Estimates from a network trained on simulations (not simulated directly)

Formula & Space group & Theory & Result \\
\hline
Ba3Ta2Cu3O12 & P-3m1 & ML-r²SCAN & worst-axis ρ0λ 339 ×10⁻¹⁶ Ω m² \\
Al3Pt & Pm-3n & ML-r²SCAN & highest phonon frequency ω_max 379 cm-1 \\